Machine-learning estimates, not calculations

crystal	symmetry	system	functional	remark	result
diamond cubic Si	Fd3̄m	complex of substitutional Te and interstitial vanadium	surrogate HSE06	-	binding energy E_b for Fermi level in the middle of the gap (isolated defects minus complex) 0.44 eV
beta-Ga2O3	C2/m	Cl on the O site paired with a Li_i interstitial	ML-predicted HSE06	-	binding energy for all-neutral constituents -0.35 eV
HfO2	Pca21	Sr on the Hf sublattice next to Re occupying one Hf site	ML-estimated HSE06	shallow levels aren't counted	transition level above valence band (-3/-4) 5.27 eV
bixbyite Y2O3	-	extra Ni atom between lattice sites immediately neighbouring substitutional Mg on the Y site	ML-HSE06	shallow levels aren't counted	ε(0/-1) − E_V 3.55 eV
bixbyite In2O3	-	cadmium atom occupying an indium site paired with substitutional hafnium on the indium sublattice	estimated HSE06	shallow levels aren't counted	+1/0 ionization level above the VBM 0.41 eV
4H-SiC	P63mc	1NN complex of interstitial F with Sn occupying one C site	surrogate HSE06	shallow levels aren't counted	+1/0 ionization level above the VBM 1.15 eV
SiGe, ordered as zinc blende (the real alloy is random)	-	N_i interstitial beside P on the Si site	surrogate HSE06	-	Fermi-level-dependent binding energy at the conduction band's bottom 0.71 eV
alpha-quartz SiO2	P3221	complex of a S atom occupying an O site and Sb substituting for Si	estimated HSE06	-	energy released by the reaction S_O(0) + Sb_Si(0) → S_O–Sb_Si(0) 1.2 eV
wurtzite GaN	P63mc	Y on Ga's site next to interstitial vanadium (V, which isn't a vacancy)	estimated HSE06	shallow levels aren't counted	trap level Et − Ev (2+/3+) 1.24 eV
C	Fd-3m	nearest-neighbour pair of Si substituting for C and one K atom in an interstitial position	ML-estimated HSE06	shallow levels aren't counted	transition level above valence band (+1/-1) 5.27 eV
α-Al2O3	-	Li on the Al site next to a missing O atom	ML-HSE06	shallow levels aren't counted	+2/+1 charge-state transition energy above the VBM 0.57 eV
rock-salt MgO	-	single Se atom replacing O and the Ge-on-Mg substitution side by side	ML-predicted HSE06	-	binding energy for Ge_Mg(-1) + Se_O(0) → Ge_Mg–Se_O(-1) 0.86 eV
gallium phosphide (GaP)	-	pair made of a substitutional Hf impurity at the Ga site and a vanadium interstitial defect	estimated HSE	-	binding energy (positive if they attract) (Fermi level at the valence band's top) -0.54 eV
Si2N2O	Cmc21	single Ga atom replacing O immediately neighbouring one Cl atom in an interstitial position	ML-estimated HSE06	shallow levels aren't counted	transition level below conduction band (-3/-4) 0.58 eV
ZnTe	F-43m	Ti occupying one Zn site and Cd on the Zn sublattice on neighbouring sites	surrogate HSE06	shallow levels aren't counted	+2/+1 level below the conduction band minimum 1.82 eV
zinc-blende GaAs	F-43m	Li at an interstitial site and a single W atom replacing Ga side by side	estimated HSE06	shallow levels aren't counted	transition level above valence band (+1/0) 0.91 eV
hafnon (HfSiO4)	-	Br at a site normally held by O next to the Sr-on-Hf substitution	ML-HSE06	shallow levels aren't counted	(-1/-3) level measured from the valence band maximum 6.37 eV
beta-Si3N4	P63/m	complex of cadmium on the silicon site and substitutional iron on the silicon sublattice	ML-predicted HSE06	shallow levels aren't counted	location of ε(+1/0) above the valence band edge 0.2 eV
cubic BAs	-	nearest-neighbor pair of a K atom at an interstitial site and a P_B substitution	ML-predicted HSE06	-	binding energy of the neutral pair 0.5 eV
monoclinic ZrO2	P21/c	Na on Zr's site next to Si on Zr's site	ML-predicted HSE06	-	binding energy for E_F pinned at mid-gap 0.92 eV
Ge	Fd-3m	Co migration by the interstitial mechanism, diamond-cubic, charge 0	ML-predicted r2SCAN	-	migration barrier 0.15 eV
litharge-type SnO	-	Mn in place of one Sn atom beside Ga in place of one Sn atom	ML-estimated HSE06	shallow levels aren't counted	charge transition level (+1/0) below the conduction band minimum 0.59 eV
2H-AlN	-	Cd_Al-V_N pair	ML-predicted HSE06	shallow levels aren't counted	CBM-referenced depth of ε(+1/0) 4.26 eV
bulk hexagonal BN	-	Zn_B-Ni_i complex	estimated HSE06	-	binding energy of the -1 complex 0.84 eV
HfZrO4	Pc	Sc at a site normally held by Zr immediately neighbouring the Y_Zr substitutional defect, an ordered alloy	surrogate HSE06	-	pair binding energy at total charge 0 0.9 eV
zinc-blende CdTe	-	Zn_Cd-Ni_i pair	ML-HSE06	-	binding energy of the pair in charge state 0 0.14 eV
Sc2O3	Ia-3	vacancy-mediated Se_O (V_O partner) in the 0 charge state, bixbyite	ML-predicted HSE06	-	energy barrier for diffusion (excluding formation) 3.28 eV
wurtzite ZnO	P63mc	Ga atom occupying a Zn site next to P substituting for O	estimated HSE06	-	energy lowering upon pairing, Ga_Zn(+1) + P_O(0) → Ga_Zn–P_O(+1) 0.19 eV
alpha-quartz GeO2	-	Ti on Ge's site next to interstitial Ge	ML-estimated HSE06	-	binding energy (positive if they attract) (Ti_Ge(0) + Ge_i(+2) → Ti_Ge–Ge_i(+2)) 0.31 eV
TiO2	P42/mnm	F migration by the interstitial mechanism, rutile, charge -1	surrogate r2SCAN	-	migration barrier 0.62 eV
wurtzite BeO	-	nearest-neighbor pair of a missing O atom and Lu at a Be site	ML-estimated HSE06	shallow levels aren't counted	E(-2/-3) − E_VBM 8.37 eV
SnO2	P42/mnm	+5 state of interstitial Bi, rutile	ML-r2SCAN	-	long-range migration barrier 1.79 eV